# Predictions of a model fitted to DFT for materials that may not exist (not simulated directly)

Task: estimate the ML-PBEsol result for Ta$_{4}$Ti$_{6}$BeBi$_{4}$ (0001) (P6$_{3}$/mmc).
Answer: work function 3.8 eV

Q: What does ML-r²SCAN give for VNi$_{4}$Au$_{3}$ (P4/mmm)?
A: The predicted band gap is 0.0 eV.